Surrogate-model predictions for known or invented materials (not calculations):

With ML-r2SCAN+rVV10, we obtain for Cu₂HfI₆ (Cmcm) a compression modulus of 16.2 GPa.

With ML-r2SCAN+rVV10, we obtain for AgMgTlTe₃ (P1̄) a compression modulus of 29.6 GPa.